These calculated values have been blurred a little, so none is exact

Formula & Symmetry & Case & Method & Remark & Result \\
\hline
4H-SiC & P63mc & Ge on Si's site next to interstitial H & approximate HSE06 & - & pair binding energy for a Fermi level at the valence band's top 0.64 eV \\
wurtzite GaN & - & C at a site normally held by Ga as a nearest neighbour of a vacancy left by a missing Ga atom & approximate HSE06 & - & binding energy for E_F pinned at mid-gap 2.07 eV \\
diamond cubic Si & Fd-3m & silicon vacancy paired with a fluorine atom at an interstitial site & approximate HSE06 & - & binding energy (positive if they attract) (v_Si(-1) + F_i(+1) → v_Si–F_i(0)) 2.26 eV \\
beta-Ga2O3 & - & Zn_Ga-V_O complex & approximate HSE06 & - & pair binding energy at total charge +1 1.52 eV \\
wurtzite AlN & - & first-neighbour pair formed by Ca occupying one Al site and the Al monovacancy & approximate HSE06 & Ca_Al–v_Al(+1) can rearrange into a lower defect; the host may rearrange around Ca_Al–v_Al(+1); Ca_Al–v_Al can rearrange into a lower defect; v_Al can rearrange into a lower defect & energy lowering upon pairing, Ca_Al(0) + v_Al(+1) → Ca_Al–v_Al(+1) 1.95 eV \\
monoclinic HfO2 & P21/c & complex of substitutional C on the O sublattice and a Ca atom occupying a Hf site & approximate HSE06 & the host may rearrange around C_O–Ca_Hf(+4); the host may rearrange around C_O(+6); C_O(+6) may not be converged & pair binding energy (C_O(+6) + Ca_Hf(-2) → C_O–Ca_Hf(+4)) 3.16 eV \\